# A fitted model's guesses for possibly hypothetical materials (not calculations)

With ML-r2SCAN+rVV10 with HSE06 band edges, we obtain for a Ta2C(01-11) [P-3m1]/LiCl(100) [Fm-3m] Schottky contact (remark: this method failed a lab check) an n-type Schottky barrier height of 3.57 eV. With ML-HSE06 hybrid DFT, we obtain for Ca2ScSbN4 (No. 15) an estimated band-gap energy of 2.53 eV.